Surrogate-model predictions

alpha-Al2O3 (R-3c), substitutional Si on the O site as a nearest neighbour of Si occupying one Al site
functional: ML-HSE06
reaction energy gain for Si_Al(-1) + Si_O(-2) → Si_Al–Si_O(-3): 1.65 eV

monoclinic HfO2 (P21/c), Ba on Hf's site next to Sr on Hf's site
functional: estimated HSE06
binding energy when E_F lies at the host's own trapped hole's level: 0.34 eV

low quartz (SiO₂), vanadium interstitial next to substitutional Ge on the Si site
functional: estimated HSE06
binding energy E_b (Ge_Si× + vanadiumᵢ′ -> (Ge_Si–vanadiumᵢ)′, > 0 is attractive): 1.79 eV

beta-Si3N4 (P63/m), 1NN complex of the S_N substitutional defect with a single As atom replacing Si
functional: estimated HSE06
remark: shallow levels aren't counted
0/-2 level relative to the VBM: 4.51 eV

SiC (F-43m), vacancy-assisted Cr on Si sites (with V_Si) in charge state -2, 3C
functional: ML-predicted HSE06
migration energy: 4.09 eV

α-GaN, empty Ga lattice site paired with the Mg-on-Ga substitution at nearest-neighbour distance
functional: surrogate HSE06
remark: shallow levels aren't counted
transition level above valence band (-1/-2): 1.76 eV

Si-I, extra Cl atom between lattice sites paired with a single Co interstitial at nearest-neighbour distance
functional: surrogate HSE06
remark: shallow levels aren't counted
(+1/0) level measured from the valence band maximum: 0.67 eV

monoclinic ZrO2, single B atom replacing Zr and the Ti-on-Zr substitution on neighbouring sites
functional: ML-predicted HSE06
complex binding energy for total charge -3: 0.1 eV

wurtzite AlN (P63mc), nearest-neighbor pair of a C atom at an interstitial site and a C atom at an interstitial site
functional: ML-predicted HSE06
binding energy (positive if they attract) (C_i(+2) + C_i(+2) → C_i–C_i(+4)): -0.29 eV

Hf0.5Zr0.5O2 in hafnia's polar orthorhombic form, with Hf and Zr in alternate (001) planes, Al-on-Zr substitution immediately neighbouring As substituting for Hf
functional: estimated HSE06
binding energy of the pair in charge state +2: 0.39 eV

bulk 2H-WSe2, As substituting for Se and the C_W substitutional defect side by side
functional: ML-HSE06
remark: shallow levels aren't counted
ε(0/-1) − E_V: 0.34 eV

β-Ga2O3, La on Ga's site next to a vacancy of Ga
functional: surrogate HSE06
energy gain upon La_Ga(0) + v_Ga(+1) → La_Ga–v_Ga(+1): 0.94 eV

SrTiO3, mobile interstitial Ga, q = +1, tetragonal
functional: estimated r2SCAN
hopping barrier for long-range diffusion: 1.11 eV

h-BN, Ga_B-O_i pair
functional: estimated HSE06
binding energy of the pair in charge state 0: 0.39 eV

quartz-type GeO2, As_Ge-Zr_Ge pair
functional: estimated HSE06
remark: shallow levels aren't counted
transition level above valence band (+1/-1): 4.26 eV